Surrogate-model predictions

P6222 NbSi2(0001) on P63/mmc K3P(0001)
functional: ML-r2SCAN+rVV10
remark: this method failed a lab check: work of separation
ideal work of separation (W_sep): 0.6 J/m^2

NiAl(110) in contact with zircon-type HfSiO4(101)
functional: ML-r2SCAN+rVV10
remark: this method failed a lab check: a work of adhesion's change between two substrates
separation work: 1.19 J/m^2

hexagonal Cd(0001)/tetragonal Ta2Ni(101)
functional: ML-r2SCAN+rVV10
ideal work of separation (W_sep): 2.69 J/m^2

Fm-3m LiCl(100) on Fm-3m Rb2TeCl6(111)
functional: ML-r2SCAN+rVV10
ideal work of separation (W_sep): 0.22 J/m^2

Ce(001) in contact with Si-terminated A15-type V3Si(111)
functional: ML-r2SCAN+rVV10
remark: this method has passed no lab check, and failed one on pairs that react
separation work: 3.2 J/m^2

cubic CsCl(110)/tetragonal CuInSe2(110)
functional: ML-r2SCAN+rVV10
ideal work of separation (W_sep): 0.36 J/m^2

hexagonal AlB2(0001)/cubic NdPt2(110)
functional: ML-r2SCAN+rVV10
ideal work of separation (W_sep): 3.62 J/m^2

cubic TaN(100)/trigonal Mg3Nb6O11(01-12)
functional: ML-r2SCAN+rVV10
remark: this method failed a lab check: work of separation
ideal work of separation (W_sep): 2.28 J/m^2

orthorhombic Ni2Si(101)/cubic Pt(100)
functional: ML-r2SCAN+rVV10
ideal work of separation (W_sep): 4.53 J/m^2

tetragonal Nb3Si2(110)/cubic Si(110)
functional: ML-r2SCAN+rVV10
remark: this method failed a lab check: work of separation
ideal work of separation (W_sep): 3.67 J/m^2

orthorhombic RbO(001)/cubic GaN(110)
functional: ML-r2SCAN+rVV10
ideal work of separation (W_sep): 0.39 J/m^2

Be(0001) in contact with rock salt-type ZrC(001)
functional: ML-r2SCAN+rVV10
remark: this method has passed no lab check, and failed one on pairs that react
separation work: 2.3 J/m^2

orthorhombic NiSi(001)/tetragonal Pt3Ge(211)
functional: ML-r2SCAN+rVV10
ideal work of separation (W_sep): 3.7 J/m^2

cubic TbMg(100)/orthorhombic HfSi2(010)
functional: ML-r2SCAN+rVV10
ideal work of separation (W_sep): 3.88 J/m^2

Fd-3m LaNi2(110) on Pnma Cd2GeAs4(001)
functional: ML-r2SCAN+rVV10
remark: this method failed a lab check: work of separation
ideal work of separation (W_sep): 2 J/m^2

cubic LaCd(110)/orthorhombic Ir2Si(001)
functional: ML-r2SCAN+rVV10
ideal work of separation (W_sep): 3.64 J/m^2

hexagonal YSi2(10-11)/monoclinic Pt3Si(10-1)
functional: ML-r2SCAN+rVV10
ideal work of separation (W_sep): 2.99 J/m^2

orthorhombic YGe(010)/GaSe(0001) (P-6m2)
functional: ML-r2SCAN+rVV10
remark: this method failed a lab check: work of separation
ideal work of separation (W_sep): 0.77 J/m^2

Pm-3m SrTl(110) on R-3m RbDyO2(10-11)
functional: ML-r2SCAN+rVV10
remark: this method failed a lab check: work of separation
ideal work of separation (W_sep): 0.97 J/m^2

cubic Nb3Al2C(110)/cubic C(110)
functional: ML-r2SCAN+rVV10
remark: this method failed a lab check: work of separation
ideal work of separation (W_sep): 4.29 J/m^2

Pm-3m TiIr3(110) on P21/c LaTaO4(001)
functional: ML-r2SCAN+rVV10
remark: this method failed a lab check: work of separation
ideal work of separation (W_sep): 1.96 J/m^2

F-43m ZnSe(111)A on Pnma BaH2(001)
functional: ML-r2SCAN+rVV10
ideal work of separation (W_sep): 1.09 J/m^2

tetragonal MoSi2(001)/cubic ScPtSb(100)
functional: ML-r2SCAN+rVV10
remark: this method failed a lab check: work of separation
ideal work of separation (W_sep): 2.44 J/m^2

cubic YZn(100)/cubic Cr3Si(100)
functional: ML-r2SCAN+rVV10
ideal work of separation (W_sep): 3.43 J/m^2

hexagonal Ti2InN(0001)/rhombohedral RbTbSe2(0001)
functional: ML-r2SCAN+rVV10
remark: this method failed a lab check: work of separation
ideal work of separation (W_sep): 0.59 J/m^2

orthorhombic Ni2Si(001)/cubic Pb(111)
functional: ML-r2SCAN+rVV10
ideal work of separation (W_sep): 2.08 J/m^2

Fm-3m TbTe(100) on P42/ncm AuI(001)
functional: ML-r2SCAN+rVV10
remark: this method failed a lab check: work of separation
ideal work of separation (W_sep): 0.62 J/m^2

Pd(111) in contact with Zr-terminated 211 MAX-type Zr2SnC(0001)
functional: ML-r2SCAN+rVV10
remark: this method has passed no lab check, and failed one on pairs that react
separation work: 5.25 J/m^2

hexagonal CoSn(10-10)/cubic GaSb(111)B
functional: ML-r2SCAN+rVV10
remark: this method failed a lab check: work of separation
ideal work of separation (W_sep): 1.66 J/m^2

cubic HgF2(110)/tetragonal CoF2(110)
functional: ML-r2SCAN+rVV10
ideal work of separation (W_sep): 0.78 J/m^2

Ir(001) in contact with CrB-type NbB(111)
functional: ML-r2SCAN+rVV10
remark: this method has passed no lab check, and failed one on pairs that react
separation work: 6.12 J/m^2

orthorhombic PdSi(101)/cubic Mo3Si(100)
functional: ML-r2SCAN+rVV10
ideal work of separation (W_sep): 3.85 J/m^2